# Learned estimates of DFT results for materials that may not exist

When Na2Ti25Ag3S40 [P-1] is calculated with ML-DFT (r2SCAN), the plasma energy ħω_p is 1.16 eV.

When TiN(001) bonded to SrMoO₃(110) is calculated with ML-r²SCAN+rVV10 (remark: this method failed a lab check), the ideal work of separation is 1.71 J/m².

We ran ML-DFT (r2SCAN) on GdAl₂₃TiSi₅O₄₈ [Pm, monoclinic] (300 K) and found that its monoisotopic lattice thermal conductivity is 10.9 W/(m K).

When BaZnGa₂PtRh₃ [P3̄, trigonal] is calculated with ML-DFT (r2SCAN), the bulk modulus B0 is 87 GPa.

When a (0001) slab of AcThPO₂ [P3m1, trigonal] (from the bulk band edges) is calculated with ML-DFT (r2SCAN), the VBM depth below vacuum is 3.59 eV.

We ran ML-HSE06 with spin–orbit coupling on the GaSb₀.₅₆₂₅As₀.₄₃₇₅–Ga₀.₂₅In₀.₇₅As heterointerface on a (001) InP substrate (remark: this method failed a lab check) and found that its barrier height for electrons going from GaAs₀.₄₃₇₅Sb₀.₅₆₂₅ to In₀.₇₅Ga₀.₂₅As is -0.62 eV.

When Ti₂BiC₂N [Cc, monoclinic] is calculated with ML-DFT (r2SCAN), the intrinsic resistivity at 300 K is 31.2 μΩ-cm.

When a (010) slab of RaAu₂SnS₄ [Pban, orthorhombic] (from the bulk band edges) is calculated with ML-DFT (r2SCAN), the VBM depth below vacuum is 5.26 eV.

We ran ML-DFT (r2SCAN) on Sc₃Ta₂AlNiO₁₂ [P1, triclinic] and found that its r2SCAN-BTE orientationally averaged lattice thermal conductivity at 300 K in the isotopically pure limit is 5.9 W/(m K).

We ran ML-r²SCAN+rVV10 on Na₃LiCd₂Bi₂O [Immm, orthorhombic] and found that its enthalpy of formation is -0.72 eV/atom.

We ran ML-r²SCAN+rVV10 on NaScZrSe4 [Imma] (at 300 K) and found that its monoisotopic lattice thermal conductivity is 2.20 W/(m K).

When a film of Sc₂C(0001) (P3̄m1) on ScAlO₃(110) (Pnma) is calculated with ML-r²SCAN+rVV10 (remark: this method failed a lab check), the ideal work of separation is 2.17 J/m².

When glassy Te₆₆Ge₂₆As₈ is calculated with ML-r²SCAN+D3 (remark: a learned potential made the glass), the estimated band gap excluding tail states is 0.94 eV.

We ran ML-r²SCAN+rVV10 with HSE06 band edges on YCuO₂(101̄0) (P6₃/mmc) grown on CdSe(101̄0) (P6₃mc) and found that its barrier height for holes going from YCuO₂ to CdSe is -0.26 eV.

We ran ML-r²SCAN+rVV10 on glassy Ta₂O₅-GeO₂-TiO₂ (molar ratio 42.9:28.6:28.6) (remark: a learned potential made the glass) and found that its Young's modulus is 88 GPa.

We ran ML-DFT (r2SCAN) on La2BiC [P1] and found that its plasma energy ħω_p is 1.45 eV.

When a neutral vacant O site in C₇H₈N₂O [P2₁, monoclinic] (oxygen chemical potential at its upper limit) is calculated with ML-DFT (r2SCAN), the formation energy is 3.03 eV.

We ran ML-DFT (r2SCAN) on amorphous Hf64Zr36 oxynitride with 39% N (remark: a learned potential made the glass) and found that its static k value is 25.8.

When Sc₄Se₃Te [Cmmm, orthorhombic] is calculated with ML-DFT (r2SCAN), the plasma energy ħω_p is 3.50 eV.

When CsK₂PdO₂ [Pnnm, orthorhombic] is calculated with ML-r²SCAN+rVV10, the enthalpy of formation is -1.06 eV/atom.

We ran ML-r²SCAN+rVV10 on glassy HfO₂-SiO₂-Al₂O₃ (molar ratio 46.8:36.3:17) (remark: a learned potential made the glass) and found that its Young's modulus is 115 GPa.

We ran ML-DFT (r2SCAN) on a dilute Al impurity in zirconium (Zr) [P6₃/mmc, hexagonal] and found that its solution energy relative to the elemental solute is -0.83 eV.

We ran ML-r²SCAN+rVV10 on the (332) surface of Nb2Si [I4/mcm] and found that its γ_surf is 2.83 J/m².

When CsYZnS₃ [Cmcm, orthorhombic] is calculated with ML-DFT (r2SCAN), the total (electronic + ionic) dielectric constant is 10.4.

We ran ML-r²SCAN with hybrid band edges on the interface between Nb₂O₅ and SiGe (remark: a learned potential made the glass; this method failed a lab check) and found that its barrier height for electrons going from SiGe to Nb₂O₅ is 0.41 eV.

We ran ML-r²SCAN+D3 on amorphous As26Ge15Se56S3 (remark: a learned potential made the glass) and found that its ΔEf is -0.09 eV/atom.

When glassy SiO₂-ZrO₂-HfO₂-TiO₂ (31 mol% ZrO₂, 19 mol% HfO₂ and 17 mol% TiO₂, balance SiO₂) is calculated with ML-r²SCAN+rVV10 (remark: a learned potential made the glass), the energy of formation is -3.36 eV/atom.

We ran ML-hybrid DFT (HSE06) on Na₂Hf₃O₆(O₂) [P1̄, triclinic] and found that its total (electronic + ionic) dielectric constant is 11.8.

We ran ML-r²SCAN+U, with HSE06's ε∞ on FeGaRh2O6 [Pmmn] and found that its total (electronic + ionic) dielectric constant is 13.3.

When the (010) surface of K2Bi2US6 [C2/m] is calculated with ML-r²SCAN+rVV10, the γ_surf is 0.47 J/m².

We ran ML-DFT (r2SCAN) on amorphous Co58Zn42 oxynitride with 18% N (remark: a learned potential made the glass) and found that its static k value is 14.1.

When zirconium selenite (Zr(SeO₃)₂) [Pa3̄, cubic] is calculated with ML-DFT (r2SCAN), the r2SCAN-calculated ε_inf is 3.36.